Approximate values from a learned model (not calculations)

compound & space group & case & theory & remark & result \\
\hline
ordered Ge$_{2}$PbSe$_{0.5}$S$_{4.5}$ & P1 & $\mathrm{S_{Se}}$ defect & ML-r2SCAN+rVV10 with HSE06 band edges & further charges may be stable & (0/+) CTL above the VBM 0.27 eV \\
CrBiP & I4mm & - & ML-r2SCAN & - & bulk modulus B$_{0}$ 58 GPa \\
CaO$_{4}$SrTi & P4/nmm & $\mathrm{N_{O}}$ defect & ML-HSE06 & further charges may be stable & (-/0) CTL above the VBM 1.66 eV \\
AsInMnO$_{5}$ & P1 & (0 0 1) surface plane & ML-r2SCAN+U & - & ionization potential (IP) 6.24 eV \\